Compound & Space group & Case & Method & Remark & Result \\
\hline
Na$_3$AuGe$_4$ & P-3, No. 147 & - & ML-r2SCAN & - & shear modulus 17.7 GPa \\
PbCdOCl$_2$ & P2$_1$/c, No. 14 & at 300 K & ML-r2SCAN & - & isotopically pure lattice thermal conductivity 0.87 W/(m K) \\
Zn5Te4S & I-4 & - & ML-r²SCAN and r²SCAN+rVV10 & - & electronic permittivity 7.42 \\
TiAg/amorphous SiO$_2$ & - & - & ML-r2SCAN & a learned potential made the glass & unrelaxed work of separation 0.69 J/m² \\
amorphous In68Ni32 oxide & - & - & ML-r²SCAN+rVV10 & a learned potential made the glass & Young's modulus 106 GPa \\
Mg$_{0.1875}$Zn$_{0.8125}$O/In$_{0.125}$Al$_{0.875}$N, (10−10) orientation, at the in-plane lattice constant of GaN & - & - & ML-HSE06 + spin-orbit coupling & this method failed a lab check & electron barrier from the first layer into the second 0.66 eV \\
non-crystalline gallium-arsenic-sulfur (12 at.% Ga, 10 at.% As and 78 at.% S) & - & - & ML-HSE06 & a learned potential made the glass & estimated gap without tail states 2.41 eV \\
non-crystalline Mg$_{24.6}$W$_{12.7}$O$_{62.7}$ & - & - & ML-r²SCAN with HSE06's shift & a learned potential made the glass; this method failed a lab check & estimated Tauc gap 4.44 eV \\
TaHf6Au & Pm-3 & - & ML-r2SCAN & - & formation energy -0.08 eV per atom \\
YSc$_2$AlSe$_2$S$_4$ & P2$_1$/m, No. 11 & - & ML-r²SCAN+rVV10 & - & mean lattice thermal conductivity with one isotope of each element at 300 K by the Boltzmann equation in r2SCAN 3.4 W/(m K) \\
Be$_3$ZnGa$_2$As$_2$N$_8$ & I-4, No. 82 & - & ML-HSE06 & - & formation energy -0.48 eV per atom \\
CuInGe$_2$As$_4$ & I-4, No. 82 & - & ML-r2SCAN & - & shear modulus 38.9 GPa \\
NiSc$_6$Br$_{10}$ & Pmm2, No. 25 & - & ML-r²SCAN+rVV10 & - & formation energy -1.69 eV per atom \\
GaAs/InAs, (001) orientation, at the in-plane lattice constant of InP & - & - & ML-HSE06 + spin-orbit coupling & this method failed a lab check & electron barrier from the first layer into the second -0.39 eV \\
tetragonal BaMoO$_4$(112)/orthorhombic SiSe$_2$(010) junction & - & - & ML-r²SCAN+rVV10 & this method failed a lab check & work of separation 0.30 J/m² \\
LaSi/c-BN(110) & - & - & ML-r2SCAN & - & interface energy 2.81 J/m² \\